Estimates, from a fitted model

# ML-estimated highest zone-center phonon frequency [wavenumbers]; ML-estimated enthalpy of formation [eV/atom]; ML-estimated melting temperature [kelvin]
F6Na2Ru is 596 -2.50 891
CaFe$_5$O$_8$ is 707 -1.94 1691
Li$_2$AgSn$_3$ is 279 -0.26 745
Ag$_5$O$_2$I is 471 -0.26 1013
GeNdZr0.99Hf0.01 is 216 -0.81 2020
Sr3TiF10 is 620 -4.01 1106
YbGe2Rh2 is 289 -0.87 1728
Na$_2$Sm$_4$Ti$_2$S$_5$N$_4$ is 611 -1.85 1710